InAs/In0.125Al0.8125Ga0.0625As0.4375Sb0.5625 on InP(001) / ML-HSE06 + spin-orbit coupling (remark: this method failed a lab check) / valence band offset of InAs with respect to In0.125Al0.8125Ga0.0625As0.4375Sb0.5625: -0.03 eV
ZrHfY3RbO9 (#11) / ML-r2SCAN / effective mass of electrons: 0.99 m0